compound; space group; functional; remark; result
Ge₁₂H₁₄ClB₃; P1̄, triclinic; ML-r2SCAN+rVV10; -; effective mass of holes 1.23 m_0
Na₄PbPtO₆; C2, monoclinic; ML-r²SCAN; -; effective mass of holes 4.5 m_0
V₃Ir–InGaP₂(001) interface; -; ML-r2SCAN with HSE06 band edges; this method failed a lab check; n-type SBH 0.81 eV
NiBiAlO₄; P4₁22, tetragonal; ML-r2SCAN+U; -; shear modulus G 63 GPa
Tc₃Rh₄Si (112̄0) surface; R3̄m, rhombohedral; ML-BEEF-vdW, on RPBE's structures; -; BEEF-vdW-computed energy of adsorption for CO -1.86 eV
Hf₂NbTe₂; I4/mmm, tetragonal; ML-GGA-PBEsol; -; resistivity ρ at 300 K 30.5 micro-ohm cm
CaMgCoF₆; P3̄1c, trigonal; ML-r2SCAN+U and HSE06; -; ε(0) 6.00
Mg₃AlPd₁₂; P4/mmm, tetragonal; ML-r²SCAN; -; unscreened plasma frequency 5.09 eV
Hf3Nb on amorphous HfSiO4; -; ML-r²SCAN; "a learned potential made the glass; this method failed a lab check"; effective workfunction Φ_eff 3.94 eV
Mg₄TiZn₄Au₂; C2/m, monoclinic; ML-r²SCAN; -; unscreened plasma frequency 3.77 eV
Zr₂Cu–4H-SiC(0001̄) interface; -; ML-r2SCAN with HSE06 band edges; this method failed a lab check; n-type SBH 1.30 eV
In₃Ni₃Ag₄Pb₂F₂₄; P6̄m2, hexagonal; ML-HSE; -; predicted Eg 0.00 eV
rubidium antimonide (210) surface; Fm3̄m, cubic; ML-r2SCAN+rVV10; -; valence band maximum below the vacuum level 1.97 eV
Mo₂Te₅In₃ (001) surface; Cmcm, orthorhombic; ML-RPBE; -; ΔE_N (RPBE) 1.36 eV
TiNi₉W₂O₁₇; P2, monoclinic; ML-r2SCAN+U; -; electron effective mass m* 5.2 m_0
film of TiAl(101) on HfO₂(101) (tetragonal zirconia structure); -; ML-r2SCAN+rVV10 with HSE06 band edges; -; n-type SBH 1.84 eV